{"formula": "trigonal W3N2Se2I2", "sg": "P3m1", "xc": "ML-r2SCAN+rVV10", "E_form [eV atom⁻¹]": -0.48}
{"formula": "Hf2MgSc6Ti", "sg": "I-4m2", "xc": "ML-r2SCAN", "E_form [eV atom⁻¹]": 0.09}